Estimates, from a fitted model

# ML-estimated work function [eV]; ML-estimated formation energy [eV atom⁻¹]; ML-estimated melting point [kelvin]; ML-estimated Debye temperature θ_D [K]; ML-estimated linear thermal expansivity [10⁻⁶/K]
SnH5CN2F3 = 5.08, -0.94, 431, 240, 27
Pt2P (I4/mmm) = 5.31, -0.44, 1493, 220, 10
La0.8Sr0.2N6 = 4.45, -0.05, 875, 310, 22
Cr2Te2S = 5.11, -0.54, 1242, 220, 12
GdYb = 2.75, -0.06, 1249, 130, 22
CH6NPtCl3 = 5.17, -0.49, 447, 200, 30
NaFeSb = 2.80, -0.25, 1116, 240, 24
LaO6 = 5.10, -1.20, 730, 270, 23
SnH5CN2Cl3 = 5.00, -0.49, 450, 200, 28
Cd2GaAgSe4 = 4.96, -0.60, 1224, 190, 5.3
Br9N7 = 5.20, 0.30, 280, 120, 37